compound; method; electron Schottky barrier [eV]
Pt(001) on ThO2(110) (fluorite structure); ML-r2SCAN+rVV10 with HSE06 band edges; 3.63
film of CuAu(101) on magnesium fluoride (100); ML-r2SCAN+rVV10 with HSE06 band edges; 2.98